Machine-learning estimates for possibly hypothetical materials (not calculations)

ML-r²SCAN run on MgTa2Co2 intermetallic (P4/mbm) finished: resistivity times mean free path along worst axis = 35.9 ×10⁻¹⁶ Ω m²
ML-r²SCAN run on La4Ga2Sn6Pd7Pt (P-1) finished: resistivity times mean free path along worst axis = 30.7 ×10⁻¹⁶ Ω m²